Machine-learning estimates, not calculations

Na(110) coating on Ta₂O₅(111)
functional: ML-predicted r2SCAN+rVV10
remark: this method failed a lab check: a work of adhesion's change between two substrates
work of separation: 1 J/m²

I4/mmm In(001) on Pm-3m Ti3AlC(110)
functional: ML-predicted r2SCAN+rVV10
work of separation: 3.12 J/m²

Li₂ZrF₆(101̄0) covered by Ti₂AlN(0001)
functional: ML-predicted r2SCAN+rVV10
remark: this method failed a lab check: work of separation
work of separation: 0.58 J/m²

Fe(110) covered by Nb₃Ge(111)
functional: ML-predicted r2SCAN+rVV10
work of separation: 3.83 J/m²

HgCdO₂(111̄) covered by Ba₂ZnBi₂(011)
functional: ML-predicted r2SCAN+rVV10
work of separation: 1.12 J/m²

ZrSe₂(0001) covered by Ti₅Te₄(100)
functional: ML-predicted r2SCAN+rVV10
remark: this method failed a lab check: work of separation
work of separation: 0.25 J/m²

NiAl(110) coating on SrMoO₄(001)
functional: ML-predicted r2SCAN+rVV10
remark: this method failed a lab check: a work of adhesion's change between two substrates
work of separation: 0.56 J/m²